These calculated values have been blurred a little, so none is exact.

For a Σ = 7 (123) boundary in W with H inserted into interstice 2, we find the approximate HSE06 (VASP, on a learned potential's structure, coarse mesh) segregation energy per defect to be -1.01 eV.
For the junction between Hg0.0625Zn0.75Cd0.1875Se and Zn0.8125Cd0.1875S0.5625Se0.4375 grown on GaAs(001), approximate HSE06+SOC gives the ΔE_v (first layer relative to the second layer) as 0.40 eV.
We consider crystalline RuV/a-ZrO2, with 4.5 interfacial O atoms per nm² (remark: a learned potential made the glass), for which the approximate DFT (r2SCAN) unrelaxed interfacial separation energy per unit area is 2.98 J/m2.
As for a bilayer with W0.25Mo0.75S2 on top of HfS2, the ΔE_c (top layer relative to the bottom layer) with approximate r2SCAN+rVV10 with HSE06 band edges comes out at 0.93 eV.
The predicted binding energy of the complex for neutral pair from neutral constituents (energy cost of separating the pair) for the vacancy-La pair (Va_Ti–La_Sr) in tetragonal TiSrO3 (I4/mcm) (remark: sensitive to the host's soft mode; the perfect host can distort, which the reference lacks; the host may rearrange around La_Sr–v_Ti(0); La_Sr–v_Ti can rearrange into a lower defect; the host may rearrange around v_Ti(0); v_Ti can rearrange into a lower defect), using approximate hybrid DFT (HSE06), is 2.2 eV.
[approximate hybrid DFT (HSE06)] The binding energy of the complex for Si_N^- + Ti_Si^- -> (Si_N-Ti_Si)^2- (energy cost of separating the pair) for the Ti-Si pair (Ti_Si–Si_N) in beta-Si3N4 is about -0.59 eV.
For the Ta-Ge pair (Ta_Zr–Ge_Zr) in baddeleyite (ZrO2) (remark: some electrons of Ge_Zr–Ta_Zr(-2) may be the host's own), approximate hybrid DFT (HSE06) gives the (-/2-) level relative to the valence band maximum as about 4.9 eV.
The approximate DFT (r2SCAN) functional places the interface segregation energy E_seg with respect to bulk Si for In_Ge or In_Si at the Si0.75Ge0.25/Si(001) interface (sheet concentration of 0.84×10¹⁴ atoms/cm²) (remark: the alloy is an ordered stand-in) at -0.1 eV.
For reference, the approximate DFT (r2SCAN) strongest segregation energy for the Zn impurity in Co at T = 550 K is about -0.3 eV.
Result for Al_Si at the a-Pt0.50Si0.50/Si contact (plane 1, site 1, 4 Si neighbours, sample 1), approximate r2SCAN (VASP, relaxed, k points: 4, spin orbit: False) level, segregation energy with respect to a bulk site: about -0.48 eV.
Turning to Mg3Al/a-HfO2 (remark: a learned potential made the glass), the approximate DFT (r2SCAN) unrelaxed interfacial separation energy per unit area amounts to 1.9 J/m2.
Modelling F on O's site next to N on O's site in ZrSiO4 (I41/amd) with approximate DFT (r2SCAN), one finds that the (+/0) level relative to the valence band maximum is about 0.8 eV.
In the approximate r2SCAN (VASP, relaxed) description of Al_Si at the a-Mo0.33Si0.67/Si contact (plane 4, site 1, 4 Si neighbours, sample 1), the change in n-type Schottky barrier height is about 0.7 eV.
Turning to the vacancy-Si pair (Va_O–Si_Ge) in α-quartz GeO2, the approximate hybrid DFT (HSE06) metastable (+/0) level's depth below the conduction band minimum amounts to 2.82 eV.
